Rough figures, taken from calculations and perturbed at random.

The ΔE$_{m}$ for 3D migration that approximate r2SCAN meta-GGA assigns to Ga migration by the vacancy mechanism in TiN (Fm-3m, rock-salt, on Ti's site, paired with a vacancy of Ti) (remark: The lowest form has the vacancy as far from the guest as the definition allows, so they may repel, and be kept together only by the definition) is about 3.8 eV.
This section concerns Y migration by the vacancy mechanism in GaP (F-43m, zinc-blende, on Ga's site, paired with a vacancy of Ga, charge -3), whose ΔE$_{m}$ for 3D migration in approximate r2SCAN meta-GGA is 2.65 eV.
At the approximate r2SCAN meta-GGA level, the ΔE$_{m}$ for 3D migration for vacancy-assisted diffusion of substitutional Nb on Ti sites in rock-salt CTi (remark: The search reached its limit of time before it had tried every likely hop, so a lower path is likelier than usual; The C atoms round a vacancy of Ti can bond to each other in many ways, of which a search meets only some) is 7.02 eV.
The approximate r2SCAN meta-GGA functional places the migration energy barrier along the [0 1 0] direction for Mo$_\text{i}$ migration in orthorhombic F$_{3}$Y (q=+2, unpaired electrons: 2) at about 1.8 eV.
Density functional theory with approximate HSE06 hybrid DFT puts the 2D migration barrier in the (0 0 1) plane for Si$_\text{i}$ migration in hexagonal BN (q=0, unpaired electrons: 2) at about 0.15 eV.
For C$_\text{i}$ migration in β-N$_{4}$Si$_{3}$ (q=-2), the migration energy barrier along the [0 0 1] direction expected from approximate HSE06 hybrid DFT is about 2.1 eV.
At the approximate HSE06 hybrid DFT level, the ΔE$_{m}$ for 3D migration for Sn$_\text{i}$ migration in zinc-blende GaP (q=+2) is about 1.25 eV.
The approximate r2SCAN meta-GGA number for the ΔE$_{m}$ for 3D migration of Mo$_\text{i}$ migration in zinc-blende SeZn (q=+3, unpaired electrons: 3) is 1.69 eV.
What does approximate r2SCAN meta-GGA give for the ΔE$_{m}$ for 3D migration of vacancy-assisted diffusion of substitutional P on N sites in wurtzite GaN (q=+1)? about 4.5 eV.
Approximate r2SCAN meta-GGA puts the ΔE$_{m}$ for 3D migration for Ni$_\text{i}$ migration in bixbyite O$_{3}$Sc$_{2}$ (q=0) at about 0.83 eV.
Approximate HSE06 hybrid DFT ΔE$_{m}$ for 3D migration for La$_\text{i}$ migration in zinc-blende AsB (q=+3) (remark: r2SCAN's barrier changed by -0.31 eV from the smaller supercell to the larger, so it may not be converged in the cell's size; The final single points moved r2SCAN's barrier by +0.19 eV, so it depends on the k-points, or on which electronic state a run finds): 1.55 eV.
At the approximate r2SCAN meta-GGA level, the 2D migration barrier in the (0 0 1) plane for Au$_\text{i}$ migration in ordered zinc-blende In$_{0.5}$Ga$_{0.5}$As (q=+1) is about 0.33 eV.
The entry for Ta$_\text{i}$ migration in ordered zinc-blende Si$_{0.5}$Ge$_{0.5}$ (q=+1, unpaired electrons: 2) records the approximate r2SCAN meta-GGA ΔE$_{m}$ for 3D migration as about 2.27 eV.
Modelling Fe$_\text{i}$ migration in diamond-cubic Ge (q=+1, unpaired electrons: 3) (remark: The search reached its limit of time before it had tried every likely hop, so a lower path is likelier than usual) with approximate r2SCAN meta-GGA, one finds that the ΔE$_{m}$ for 3D migration is 0.31 eV.
Question: For F$_\text{i}$ migration in zircon-type HfO$_{4}$Si (q=-1), what is the migration energy barrier along the [0 0 1] direction in approximate HSE06 hybrid DFT? Answer: 0.22 eV.
Approximate r2SCAN meta-GGA | In$_\text{i}$ migration in bulk 2H-MoS$_{2}$ (q=+1) (remark: r2SCAN's barrier changed by -0.25 eV from the smaller supercell to the larger, so it may not be converged in the cell's size) | 2D migration barrier in the (0 0 1) plane | 1.4 eV
Evaluating the migration energy barrier along the [0 0 1] direction for vacancy-assisted diffusion of substitutional Nb on Ge sites in rutile GeO$_{2}$ (q=-3) with approximate HSE06 hybrid DFT gives about 4.17 eV.
This section concerns As migration by the interstitial mechanism in HfO2 (P21/c, monoclinic, charge +3), whose migration energy barrier along the [1 0 1] direction in approximate HSE06 hybrid DFT is 3.67 eV.
